La2MgPt2 (space group P4/mbm); ML-DFT (r2SCAN); solar absorptance of an opaque sample: 41.5 %